monoclinic SnO2 (111) covered by Ba2ZnN2 (001) by ML-r2SCAN+rVV10 with HSE06 band edges → band offset VBM(Ba2ZnN2) − VBM(SnO2) 3.05 eV
F8Ge (space group No. 148) by ML-r2SCAN → estimated bandgap 3.29 eV
KxNa1−xTaO3 (x = 0.5)/NaTaO3 heterostructure, strained to SrTiO3 (001) by an ML model of a dielectric-dependent hybrid + spin-orbit coupling (remark: this method failed a lab check) → band offset VBM(K0.5Na0.5TaO3) − VBM(NaTaO3) 0.13 eV
TaC (100)/single-layer BiOCl junction by ML-r2SCAN+rVV10 → unrelaxed interfacial cleavage energy 0.48 J/m2
Zn2Si2As3P (space group No. 5), nickel substituting for zinc (NiZn) by ML-HSE06 (remark: further charges may be stable) → acceptor ionization energy (0/-1) 0.92 eV
Tm2S3 (space group No. 11), nitrogen substituting for sulfur (NS) by an ML model of the study of a defect (r2SCAN, against HSE06's band edges) (remark: further charges may be stable) → E_form (mid-gap Fermi level, growth conditions favoring the defect) 1.60 eV
Mg8Cd7SnTe4Se12 (space group No. 1) by ML-r2SCAN → r2SCAN-calculated ε_inf 5.72
ScCr8Pd7Se24 (space group No. 162) by ML-r2SCAN+rVV10 → estimated bandgap 0.00 eV